Estimates for ideal, clean interfaces

Crystal	Functional	Remark	Work of separation [J/m²]
film of Hf(0001) on Ca4As2O(001)	ML-predicted r2SCAN+rVV10	this method failed a lab check: work of separation	1.39
film of CoSi(100) on ZnAl2Te4(100)	ML-predicted r2SCAN+rVV10	this method failed a lab check: work of separation	0.65